| formula | space group | case | functional | remark | result |
|---|---|---|---|---|---|
| Ba2PbYbO6 | P-1 | - | ML-DFT (r2SCAN) | - | electron effective mass m* 3 m_e |
| Na2Mg2AsP(112) slab | No. 99 | - | ML-r2SCAN+rVV10 | - | surface formation energy 0.7 J m-2 |
| BaF2 | Fm-3m | O on F's site, in the growth that favours it most | ML-r2SCAN with HSE06 band edges | further charges may be stable | formation energy (E_F = E_g/2) 1.3 eV |
| glassy Te0.37As0.32S0.2Se0.11 | - | - | ML-DFT (r2SCAN) | a learned potential made the glass | static k value 18 |
| KCa2YTe4 | No. 65 | - | ML-r2SCAN+rVV10 | - | shear modulus of elasticity 24 GPa |
| TiO2(101) (anatase type) with a Pd(111) overlayer | - | - | ML-r2SCAN+rVV10 with HSE06 band edges | - | electron injection barrier 0.5 eV |
| AlGaN2(10-10) contacted by ScPd3 | - | - | ML-DFT (r2SCAN) | - | interfacial energy γ 0.9 J m-2 |
| TlSe(110) grown on AlInAs2(100) [zincblende (110)], lattice match 2 | - | - | ML-r2SCAN+rVV10 with HSE06 band edges | - | VBO (TlSe relative to AlInAs2) 0.1 eV |
| MnK2CPO6 | No. 12 | - | ML-r2SCAN+U | without LO-TO splitting | highest-frequency Γ mode without LO–TO splitting 1441 cm⁻¹ |
| P63/mmc Ti(0001) on Fm-3m TiN(100) | - | - | ML-r2SCAN+rVV10 | this method failed a lab check | ideal work of separation 3.5 J m-2 |
| Ca5TeS4 | I-4m2 | - | ML-r2SCAN, without spin-orbit coupling, over all directions | - | electron effective mass m* 0.5 m_e |
| Rb2Na2CeO4 | Cm | - | ML-DFT (r2SCAN) | - | electron effective mass m* 33 m_e |
| Mo2Si | No. 129 | neutral molybdenum-site vacancy (V_{Mo}), Mo-rich | ML-DFT (r2SCAN) | - | E_form 1.8 eV |
| CrMg2MoO6 | R3 | - | ML-r2SCAN+U and HSE06 | - | low-frequency dielectric constant 15 |
| Si(110) contacted by Au2Bi | - | - | ML-r2SCAN with HSE06 band edges | this method failed a lab check | electron injection barrier 0.7 eV |
| CuGa3As2Te2 | No. 115 | silicon substitutional on gallium (Si_{Ga}) | ML-r2SCAN+rVV10 with HSE06 band edges | further charges may be stable | (1+/0) thermodynamic transition level above the valence band edge 0.9 eV |